| crystal | symmetry | theory | calculated density [g cm⁻³] |
|---|---|---|---|
| RhLiSr3O6 | C2/c, monoclinic | ML-r²SCAN | 5.24 |
| Nb2Ca3As4 | C2/c, monoclinic | ML-r²SCAN | 4.71 |
| FeNi2F8 | C2/m | ML-r2SCAN+U | 4.31 |
| PdFeCa2H6 | P-3m1, trigonal | ML-r²SCAN | 3.91 |